Y4GeO8 (space group Pnma, #62), substitutional Co on the Ge site, in the growth that favours it most by ML-r2SCAN with HSE06 band edges (remark: further charges may be stable) → formation energy with the Fermi level at midgap 0.03 eV
HfW3 (space group Fm-3m), (110) surface by ML-r²SCAN → surface energy σ 2.95 J m⁻²